Surrogate-model predictions

film of Pt(110) [Fm-3m] on Sm2O2Se(01-11) [P-3m1]; ML-r²SCAN+rVV10 with HSE06 band edges (remark: this method failed a lab check; 4f levels left out); n-type SBH: 1.76 eV
film of HfSi(001) [Pnma] on CaO(100) [Fm-3m]; ML-r²SCAN+rVV10 with HSE06 band edges (remark: this method failed a lab check); n-type SBH: 1.58 eV